Estimates, from a fitted model

Columns: ML-estimated Debye temperature [K]; ML-estimated average atomic volume [Å³]; ML-estimated formation enthalpy [eV per atom]; ML-estimated incompressibility [GPa]
V1.8Ru0.2, 435, 13.7, -0.14, 187
Os2Tm, 272, 17.5, -0.33, 233
Zr6FeGa2, 297, 20, -0.43, 105
NiMn2C, 470, 10.4, -0.13, 155
SrPt3Ag2Fe9, 283, 15.2, -0.11, 133
cubic dititanium carbide, 577, 13.2, -0.76, 161
TiKO3, 489, 13.1, -2.78, 98
Bi5In4Sr5, 147, 33, -0.67, 33.3
CdDy2Te2S8, 222, 24, -1.01, 40.3
ordered Cs0.75K0.25I, 123, 47, -1.79, 12.5
LaSr0.37Ba0.63NiO4, 364, 13.7, -2.69, 122
NaCaAs, 328, 25, -1.02, 40.9
LaLi0.016Cu0.384Te2, 214, 30, -1.40, 54
Mo3VS8, 335, 17.3, -0.95, 62
Re0.36Os0.64, 452, 14.2, -0.12, 392
CeBr2, 155, 32, -2.07, 20.9
V0.4Nb0.6, 290, 16.6, -0.04, 166
Lu0.95Yb0.05Ru (Pm-3m), 257, 18.5, -0.47, 137
Nb0.8Hf0.2, 227, 18.8, -0.06, 153
CuIr2Te3.8S0.2, 159, 23, -0.27, 82
Au3Li2B, 201, 14.4, -0.29, 98
Rh1.08Si0.69Ge0.31, 395, 13.7, -0.72, 192
BaMg2As2, 318, 27, -1.09, 44.8
PtPdCoFeIn5Mn, 213, 17.2, -0.28, 109